Estimates for ideal, clean interfaces

[ML-predicted r2SCAN+rVV10] 413 MAX phase AlTi4N3(0001) deposited on cubic thorium mononitride (111): work of separation = 3.78 J/m²
[ML-predicted r2SCAN+rVV10] BaO-terminated barium zirconate (001)/osmium(0001) interface (remark: this method failed a lab check: a work of adhesion's change between two substrates): work of separation = 0.73 J/m²
[ML-predicted r2SCAN+rVV10] Cmcm BaPdS2(110) on R-3m Sr3P2O8(0001): work of separation = 0.47 J/m²
[ML-predicted r2SCAN+rVV10] Pnma IrSi(010) on P4/mmm NbRu(111): work of separation = 4.62 J/m²